Approximate values from a learned model for possibly hypothetical materials (not simulated directly).

[ML-r2SCAN] Sr3BiAsO10 (P1): estimated band gap = 2.1 eV
[ML-r2SCAN with HSE06 band edges] TiOs contact on 3C-SiC(110) (remark: this method failed a lab check): electron barrier = 0.4 eV
[ML-r2SCAN with HSE06 band edges] Co contact on diamond(110) (remark: this method failed a lab check): electron barrier = 4.3 eV
[ML-HSE06] Sr7Sb2F20 (P-1): estimated band gap = 6.0 eV
[ML-r2SCAN] interface between CuSb and amorphous HfO2 (remark: a learned potential made the glass; this method failed a lab check): effective work function = 4.6 eV
[ML-r2SCAN] SrBeIr3Pt (P2/c): plasma frequency = 3.2 eV
[ML-r2SCAN] interface between Nb3Lu and amorphous SiO2 (remark: a learned potential made the glass): unrelaxed work of separation = 2.8 J/m²
[ML-r2SCAN+rVV10] As12Se52Te36 glass (remark: a learned potential made the glass): formation energy = 0.1 eV/atom
[ML-HSE06] amorphous Si51Sb10Se39 (remark: a learned potential made the glass): estimated gap without tail states = 2.0 eV
[ML-r2SCAN with HSE06 band edges] ordered Mg0.25Zn0.75S (P-43m), interstitial H atom (H_{i}), at the defect's most favorable μ limit (remark: further charges may be stable): formation energy with Fermi level in mid gap = 1.9 eV
[ML-r2SCAN] KSrB5O9(100) surface (P2_1/c): surface energy = 0.5 J/m2
[an ML model of a dielectric-dependent hybrid + SOC] β-In0.25Ga1.75O3/β-Al0.25In0.25Ga1.5O3 heterojunction (substrate: β-Al0.5Ga1.5O3(−201)) (remark: this method failed a lab check): hole barrier from the first layer into the second = 0.0 eV